Output of a DFT surrogate for real and hypothetical materials (not calculations):

With ML-r2SCAN+U and HSE06, we obtain for V2F9 [Cc] an ε<sub>s</sub> of 6.3. With ML-r²SCAN, we obtain for Mg2Zn9Ge3H6O20 [P-1] an ε<sub>s</sub> of 7. With ML-r²SCAN, we obtain for K<sub>2</sub>LaNb<sub>2</sub>O<sub>7</sub>Cl [P4/mmm, no. 123] an ε<sub>s</sub> of 56. With ML-r²SCAN, we obtain for Rb<sub>2</sub>K<sub>3</sub>TlF<sub>6</sub> [C2/m, no. 12] an ε<sub>s</sub> of 9. With ML-r²SCAN, we obtain for TlSr<sub>2</sub>SbO<sub>6</sub> [R-3, no. 148] an ε<sub>s</sub> of 20. Calculations on Cs2S2 [Pbam] with ML-HSEsol yield an ε<sub>s</sub> of 6.5. With ML-r²SCAN, we obtain for Cs<sub>2</sub>NaScF<sub>6</sub> [Fm-3m, no. 225] an ε<sub>s</sub> of 7. With ML-r2SCAN+U, with HSE06's ε∞, we obtain for Mg<sub>32</sub>AgTe<sub>2</sub>O<sub>37</sub> [P1, no. 1] an ε<sub>s</sub> of 12. With ML-r²SCAN, we obtain for Zr<sub>3</sub>Au<sub>3</sub>Sb<sub>4</sub> [I-43d, no. 220] an ε<sub>s</sub> of 44. With ML-r2SCAN+rVV10 and PBEsol+U, we obtain for NiAl<sub>2</sub>Se<sub>4</sub> [P-3m1, no. 164] an ε<sub>s</sub> of 9. With ML-r2SCAN0, we obtain for PuBi<sub>7</sub>PO<sub>16</sub> [C2/c, no. 15] an ε<sub>s</sub> of 28. Calculations on Hg4SeCl2O4 [Pmma] with ML-r2SCAN and r2SCAN+rVV10 yield an ε<sub>s</sub> of 14. With ML-r²SCAN, we obtain for SrMg2ZnSn2O8 [P312] an ε<sub>s</sub> of 11. Calculations on InBiSb<sub>2</sub>O<sub>8</sub> [Amm2, no. 38] with ML-r²SCAN yield an ε<sub>s</sub> of 21. With ML-r2SCAN and r2SCAN+rVV10, we obtain for RbHoZnSe3 [Cmcm] an ε<sub>s</sub> of 11. With ML-r2SCANh, we obtain for Mn2HfO4 [P42/mbc] an ε<sub>s</sub> of 14. With ML-HSE, we obtain for SrGe2Si2O7 [P-1] an ε<sub>s</sub> of 8. Calculations on CsK<sub>2</sub>TaTe<sub>4</sub> [Pnma, no. 62] with ML-r2SCAN and r2SCAN+rVV10 yield an ε<sub>s</sub> of 8. Calculations on Hf<sub>2</sub>Al<sub>2</sub>O<sub>7</sub> [P2<sub>1</sub>/m, no. 11] with ML-HSE yield an ε<sub>s</sub> of 12. With ML-r²SCAN, we obtain for AcCrO4Br [C2/m] an ε<sub>s</sub> of 10. Calculations on VSbO<sub>5</sub> [Cc, no. 9] with ML-r2SCANh yield an ε<sub>s</sub> of 12. Calculations on AgCaAlF<sub>6</sub> [P4<sub>2</sub>nm, no. 102] with ML-r²SCAN yield an ε<sub>s</sub> of 6.2. With ML-r²SCAN, we obtain for Ca<sub>2</sub>TiPb<sub>3</sub>O<sub>9</sub>F<sub>2</sub> [Imm2, no. 44] an ε<sub>s</sub> of 23. With ML-r2SCAN and HSE06, we obtain for CaAg<sub>2</sub>CuSb<sub>2</sub>O<sub>8</sub> [P-1, no. 2] an ε<sub>s</sub> of 13.